| Compound | Space group | Case | Theory | Remark | Result |
|---|---|---|---|---|---|
| cubic BaCd$_7$Te$_8$ | F-43m, no. 216 | V$_{\mathrm{Ba}}$, in the growth limit that most favours this defect | ML-r2SCAN+rVV10 with HSE06 band edges | further charges may be stable | E$_{form}$ (E$_F$ at midgap) 1.1 eV |
| cubic Mg$_6$TiO$_8$ | Fm-3m, no. 225 | V$_{\mathrm{Mg}}$, in the growth limit that most favours this defect | ML-r2SCAN with HSE06 band edges | further charges may be stable | E$_{form}$ (E$_F$ at midgap) 1.5 eV |
| rhombohedral manganese telluride | R3, no. 146 | V$_{\mathrm{Te}}$, in the growth limit that most favours this defect | ML-r2SCAN with HSE06 band edges | further charges may be stable | E$_{form}$ (E$_F$ at midgap) 2.6 eV |
| tetragonal lithium strontium germanate | I-42m, no. 121 | V$_{\mathrm{Sr}}$, in the growth limit that most favours this defect | ML-r2SCAN with HSE06 band edges | further charges may be stable | E$_{form}$ (E$_F$ at midgap) 0.9 eV |
| SrSiO3 | P-1 | N on O's site, in the growth that favours it most | ML-r2SCAN with HSE06 band edges | further charges may be stable | E$_{form}$ (E$_F$ at midgap) 1.5 eV |
| C20H15AuN2Sn | C2/c | Si on C's site | an ML model of the study of a defect (r2SCAN+rVV10, against HSE06's band edges, with one trapped carrier's self-interaction removed) | further charges may be stable | defect formation energy for a midgap Fermi level, minimized over the allowed atomic chemical potentials 2.8 eV |
| AgTe2O5(AsO4) | P212121 | interstitial H, in the growth that favours it most | ML-r2SCAN with HSE06 band edges | further charges may be stable | E$_{form}$ (E$_F$ at midgap) 0.2 eV |
| InAlAs2 | P-4m2 | Cu on In's site | an ML model of the study of a defect (r2SCAN+rVV10, against HSE06's band edges) | further charges may be stable | defect formation energy for a midgap Fermi level, minimized over the allowed atomic chemical potentials 1.0 eV |
| orthorhombic cesium calcium fluoride | Pnma, no. 62 | Ca$_{\mathrm{i}}$, in the growth limit that most favours this defect | ML-r2SCAN with HSE06 band edges | further charges may be stable | E$_{form}$ (E$_F$ at midgap) -1.6 eV |
| cubic Cd$_7$ZnTe$_8$ | F-43m, no. 216 | P$_{\mathrm{i}}$ | an ML model of the study of a defect (r2SCAN+rVV10, against HSE06's band edges) | further charges may be stable | defect formation energy for a midgap Fermi level, minimized over the allowed atomic chemical potentials 2.4 eV |
| monoclinic Na$_4$Pt$_3$TiO$_8$ | C2/m, no. 12 | F$_{\mathrm{O}}$, in the growth limit that most favours this defect | ML-r2SCAN with HSE06 band edges | further charges may be stable | E$_{form}$ (E$_F$ at midgap) 1.5 eV |
| rhombohedral copper gallium oxide | R-3m, no. 166 | Mg$_{\mathrm{Cu}}$, in the growth limit that most favours this defect | ML-r2SCAN with HSE06 band edges | further charges may be stable | E$_{form}$ (E$_F$ at midgap) 2.5 eV |
| monoclinic Rb$_2$TeOF$_6$ | Cc, no. 9 | I$_{\mathrm{F}}$, in the growth limit that most favours this defect | ML-r2SCAN with HSE06 band edges | further charges may be stable | E$_{form}$ (E$_F$ at midgap) 1.7 eV |
| monoclinic Sc$_2$SbS$_5$ | C2/m, no. 12 | As$_{\mathrm{S}}$ | an ML model of the study of a defect (r2SCAN+rVV10, against HSE06's band edges) | further charges may be stable | defect formation energy for a midgap Fermi level, minimized over the allowed atomic chemical potentials 1.3 eV |
| CdZn2Se3 | Cc | Sb on Se's site | an ML model of the study of a defect (r2SCAN+rVV10, against HSE06's band edges, with one trapped carrier's self-interaction removed) | further charges may be stable | defect formation energy for a midgap Fermi level, minimized over the allowed atomic chemical potentials 1.2 eV |
| orthorhombic SrCuScSe$_2$S | Cmcm, no. 63 | As$_{\mathrm{S}}$, in the growth limit that most favours this defect | ML-r2SCAN with HSE06 band edges | further charges may be stable | E$_{form}$ (E$_F$ at midgap) 0.8 eV |